Surrogate-model predictions for possibly hypothetical materials.

With ML-r2SCAN+rVV10, we obtain for GeTeS2 (Pbcm) (remark: without LO-TO splitting) an ω_max(Γ) of 410 cm⁻¹.